Compound; Space group; Functional; Remark; Result
a-Zr53Ca25Ta16Cu6; -; ML-r2SCAN meta-GGA; a learned potential made the glass; density (d) 5.8 g/cm^3
F6K2Pd; Fm-3m, cubic; ML-HSE06 hybrid DFT; -; clamped-ion dielectric permittivity ε(∞) 2.2
BaFeGaTe4; Cm, monoclinic; ML-r2SCAN+rVV10; without LO-TO splitting; highest Γ-point phonon frequency 256 cm^-1
Tl3Ru–a-ZrO2 interface; -; ML-r2SCAN meta-GGA; a learned potential made the glass; work of separation W_sep without relaxation 0.3 J m-2